Estimates, from a fitted model

For each compound: ML-estimated polycrystalline bulk modulus [GPa]; ML-estimated heat of formation [eV/atom]
Ca2P 49 -1.08
GeO 40 -1.41
YRhSb 110 -1.05
FeCoAs3 140 -0.25
Tm0.96Te0.6S0.4 80 -1.81
Hf2Zr12Sn3C11 170 -1.00
BaO9S2Te 38 -1.84
Ba3N2 37 -0.67
Ho2InO2 80 -2.66
Nd2ZnSe4 59 -1.78
pyrochlore Lu2Ru2O7 210 -2.46
Hf0.8Ti0.2C0.967 240 -1.06
YCo13 160 -0.08
ordered Hg0.75Cd0.25O 58 -0.66
Ta3AsGe 190 -0.50
Pr0.96La0.04H2 67 -0.71
SrRuGe3 80 -0.48
Nb3Zr2 130 -0.05
HfNd2 45 -0.04
RbAlBr4O12 22 -0.58
Na3BH6 19 -0.30
HfPS 130 -1.41
Mo2N3 (P63/mmc) 300 -0.35
NaSi0.4C0.6 37 0.03